# Properties predicted by machine learning for known or invented materials (not calculations)

ML-r²SCAN+rVV10 run on Sc(0001) on Li3PO4(010) (lithiophosphate structure) (remark: this method failed a lab check) finished: W_sep = 0.9 J m⁻²